According to ML-r2SCAN, Cu23Au17 in P1 has an estimated VBM–CBM gap of 0.00 eV. According to ML-r²SCAN and r²SCAN+rVV10, Sr2ZnS3 in P-3m1 has an ε_s of 15.5. At the ML-r2SCAN level, the Pd8Pt2Te(001) surface in C2/m shows a work function φ of 4.80 eV. At the ML-r²SCAN+U and HSE06 level, Ni6OF11 in R-3m shows a high-frequency dielectric constant of 2.60. According to ML-DD-r²SCANH with spin-orbit coupling, Zn3IO5Cl3 in Cmmm has an estimated VBM–CBM gap of 4.11 eV. At the ML-r²SCAN with HSE06 band edges level, the Ti2Ga/Si(110) interface, with interfacial Zn (remark: this method failed a lab check) shows an electron barrier height of 0.35 eV. At the ML-r2SCAN level, the U3Ga5(100) surface in Cmcm shows a work function φ of 3.58 eV. At the ML-HSE06 level, Ga4Si3O12 in I4122 shows an estimated VBM–CBM gap of 5.37 eV.